Crystal & Space group & Case & Functional & Energy cost of swapping two nearby atoms [eV] \\
\hline
Co20AlTa14 & Fm-3m & Ta and Co on each other's sites, charge: 0 & ML-r2SCAN meta-GGA & 0.82 \\